| Compound | Space group | System | Method | Remark | Result |
|---|---|---|---|---|---|
| InSe$_{2}$ | Pm, no. 6 | - | ML-r2SCAN+rVV10 | - | mean electron effective mass 0.248 electron masses |
| TiIr contact to Si (110) | - | - | ML-r2SCAN with HSE06 band edges | this method failed a lab check | electron barrier 0.46 eV |
| fluorite-structured SrF$_{2}$ (110)–Fe (110) interface | - | - | ML-r2SCAN+rVV10 with HSE06 band edges | - | electron barrier 3.24 eV |
| indium-titanium-tellurium-selenium glass (35 at.% In, 19 at.% Ti, 6 at.% Te and 40 at.% Se) | - | - | ML-DFT-r2SCAN | a learned potential made the glass | static dielectric constant 25.7 |
| Y$_{3}$Zr$_{2}$TiMn$_{4}$S$_{14}$ | P$\bar{3}$m1, no. 164 | - | ML-DFT-r2SCAN | - | shear modulus 29.1 GPa |
| LaZn7 | Immm | (110) surface | ML-DFT-r2SCAN | - | surface energy 1.13 J/m² |
| Nb$_{3}$V$_{3}$Sb$_{2}$ | R32, no. 155 | - | ML-DFT-r2SCAN | - | shear modulus 85 GPa |
| Ni2Si on O-terminated diamond(110) | - | - | ML-r2SCAN with HSE06 band edges | this method failed a lab check | electron barrier 3.72 eV |
| Ia-3 Lu2O3(100) on I4/mmm Ba2ZrS4(001), fit 2 | - | - | ML-r2SCAN+rVV10 | this method failed a lab check | work of separation 1.25 J/m² |
| B2Pt2O7 | Fd-3m | - | ML-PBE0 | - | electronic permittivity 5.60 |
| CdPtBr$_{6}$(100) | Ibam, no. 72 | - | ML-DFT-r2SCAN | - | ionization potential 6.89 eV |
| P42/mnm MgTa2O6(100) on P63/mmc AgAlO2(11-20) | - | - | ML-r2SCAN+rVV10 with HSE06 band edges | - | valence offset (film less substrate) -1.27 eV |
| Ag | Fm-3m | dilute Pd solute | ML-DFT-r2SCAN | - | heat of solution from its element -0.22 eV |
| silicon disulfide | I$\bar{4}$2d, no. 122 | S-site Cl (Cl$_{S}$) | ML-r2SCAN with HSE06 band edges | further charges may be stable | transition level above valence band (+1/0) 2.65 eV |
| amorphous Ta57Ti17B14C12 oxide | - | - | ML-r2SCAN with HSE06's shift | a learned potential made the glass; this method failed a lab check | estimated Tauc gap 4.46 eV |
| K$_{3}$NbSe$_{4}$ | Pnma, no. 62 | H interstitial (H$_{i}$) | ML-DD-RSH-CAM | further charges may be stable | transition level above valence band (+1/0) 1.97 eV |